Calculated results with some random noise added

Task: estimate the approximate HSE06 result for tantalum in place of one zirconium atom beside scandium on the zirconium site in monoclinic ZrO2.
Answer: +1/0 level relative to the VBM 0.71 eV

Task: estimate the approximate HSE06 result for the Ti-on-Al substitution directly beside the Zn-on-Al substitution in α-Al2O3.
Answer: transition level above valence band (-1/-2) 7.11 eV

Task: estimate the approximate HSE06 result for a nearest-neighbor pair of a phosphorus atom occupying a carbon site and chlorine on the carbon site in 4H-SiC.
Answer: (+3/+2) level measured from the valence band maximum 1.49 eV

Task: estimate the approximate HSE06 result for N on O's site next to Zr on La's site in hexagonal La2O3 (remark: the host may rearrange around N_O–Zr_La(+5); N_O–Zr_La(+5) may not be converged).
Answer: +5/+3 ionization level above the VBM 1.97 eV